# ML estimates for possibly hypothetical materials (not simulated directly)

Calculations on CsZnPO4 [Pna21] with ML-DFT (r2SCAN) yield an effective hole mass of 7.4 m₀.
With ML-r2SCAN+U, we obtain for BaRaSnO4 [C2] an effective hole mass of 2.88 m₀.
Calculations on monoclinic Ca2TiSn2O8 [C2/m] with ML-DFT (r2SCAN) yield an effective hole mass of 3.8 m₀.
With ML-r2SCAN+rVV10, we obtain for monoclinic CsErZnTe3 [P2/c] an effective hole mass of 0.49 m₀.
With ML-r2SCAN+rVV10, we obtain for rhombohedral RbZn4AsP2 [R-3m] an effective hole mass of 0.50 m₀.
With ML-r2SCAN+rVV10, we obtain for AgBiSBr2 [Cmcm] an effective hole mass of 0.88 m₀.
With ML-r2SCAN+U, we obtain for triclinic Na2CoIr2(C2O4)6·4H2O [P-1] an effective hole mass of 11.1 m₀.
With ML-r2SCAN+rVV10, we obtain for C5H9ErN2O8 [C2221] an effective hole mass of 5.6 m₀.
With ML-r2SCAN+rVV10, averaged at 300 K, we obtain for triclinic C31H26N2O4S2 [P1] an average effective mass of holes of 12.8 m₀.
Calculations on CsCdI3 [Pm-3m] with ML-r2SCAN+rVV10 yield an effective hole mass of 0.74 m₀.
Calculations on Na2Pb2O3 [C2/m] with ML-r2SCAN+rVV10 yield an effective hole mass of 1.50 m₀.
With ML-r2SCAN+U, we obtain for rhombohedral CrP6As3O24 [R3] an effective hole mass of 20.6 m₀.